Estimated by a model fitted to DFT

| Crystal | Functional | Separation work [J m⁻²] |
|---|---|---|
| Pnna GeAsSe(001) on Fd-3m ZnAl2S4(100) | estimated r2SCAN+rVV10 | 0.22 |